Surrogate-model predictions

Task: estimate the estimated r2SCAN+rVV10 result for Cmcm LaRh(010) on Fddd RuGa2(010) (remark: this method failed a lab check: work of separation).
Answer: interfacial work of separation 2.6 J m-2

Task: estimate the estimated r2SCAN+rVV10 result for bcc W (110) on top of V3Si (100).
Answer: interfacial work of separation 5.2 J m-2